an ML model of a dielectric-dependent hybrid with spin–orbit coupling gives the interface of Sr₀.₅Pb₀.₅SnO₃ with K₀.₅Ag₀.₅NbO₃, coherently strained to (001)-oriented GdScO₃ (remark: this method failed a lab check) a conduction band offset (K₀.₅Ag₀.₅NbO₃ relative to Sr₀.₅Pb₀.₅SnO₃) of -0.93 eV.